Surrogate-model predictions

Pt (111) grown on PrOCl (001) | surrogate r2SCAN+rVV10 (remark: this method failed a lab check: work of separation) | work of separation 0.6 J/m2
Sn (100) deposited on Ti2N (101) | surrogate r2SCAN+rVV10 (remark: this method has passed no lab check, and failed one on pairs that react) | work of separation 2.5 J/m2
ScGe (010) grown on Bi2Se3O10 (100) | surrogate r2SCAN+rVV10 (remark: this method failed a lab check: work of separation) | work of separation 2.3 J/m2
Fm-3m Th(100) on P42/mnm RuO2(101) | surrogate r2SCAN+rVV10 | work of separation 5.5 J/m2
ZrSiS (001) grown on W5Si3 (100) | surrogate r2SCAN+rVV10 | work of separation 1.4 J/m2
P63/mmc Lu(10-10) on P63/mmc Ru(10-11) | surrogate r2SCAN+rVV10 | work of separation 4.5 J/m2
P-4m2 AlGaAs2(100) [zincblende (110)] on I4/mmm Na2HgO2(001) | surrogate r2SCAN+rVV10 | work of separation 0.3 J/m2
Al (111) grown on YbPd (111) | surrogate r2SCAN+rVV10 | work of separation 3.1 J/m2
Im-3m Fe(110) on I4/mmm TiAl3(101) | surrogate r2SCAN+rVV10 | work of separation 4.1 J/m2
NbB2 (0001) grown on Si (110) | surrogate r2SCAN+rVV10 (remark: this method failed a lab check: work of separation) | work of separation 4.3 J/m2